Calculated results with some random noise added

monoclinic zirconia (P21/c), complex of N substituting for O and a H interstitial (N_O–H_i); approximate hybrid DFT (HSE06) (remark: N_O–H_i(+6) may not be converged; N_O–H_i(+5) may not be converged); (+6/+5) thermodynamic transition level above the valence band edge: 0.9 eV
monoclinic hafnium oxide (P21/c), complex of La substituting for Hf and Sr substituting for Hf (La_Hf–Sr_Hf); approximate hybrid DFT (HSE06) (remark: the host may rearrange around La_Hf–Sr_Hf(-1)); (−1/−3) thermodynamic transition level above the valence band edge: 1.62 eV